We used a machine-learned model to estimate what the named method would give for every value below; these are not calculations or measurements. Some random noise has been added.

Within the estimated r2SCAN+rVV10 approximation, the interfacial work of separation for V (110) on TeO2 (101) with 8.1 Cl atoms per square nanometre where the two meet (remark: this method failed a lab check: a work of adhesion's change between two substrates) takes the value about 2.07 J/m^2.
For the film-substrate work of separation (including relaxation, with the impurity remaining on the surface where it is more stable) of Ir (001) on IrO2 (110) with 1.1e15 B atoms per square centimetre trapped beneath the film (remark: this method has passed no lab check, and failed one on pairs that react), estimated r2SCAN+rVV10 yields about 3.5 J/m^2.
The estimated r2SCAN meta-GGA data give the film-substrate work of separation (including relaxation, with the impurity remaining on the surface where it is more stable) for Cd (0001) in contact with LiTaO3 (11-20) across an interface containing a sheet density of 6.2e14 N atoms per cm² (remark: not checked against measurements) as 0.87 J/m^2.
Property: relaxed film-substrate work of separation; system: the Ag (001)/polar orthorhombic hafnia-type HfO2 (210) junction incorporating Cr at 4.4 atoms per nm² (remark: not checked against measurements); estimated r2SCAN meta-GGA value: 1.0 J/m^2.
The estimated r2SCAN meta-GGA separation energy per unit area (after relaxation, impurity kept on the side that minimizes the energy) for a film of Sb (0001) on LaOBr (001) with 12.4 atoms/nm² of H at the interface (remark: not checked against measurements) is 0.2 J/m^2.
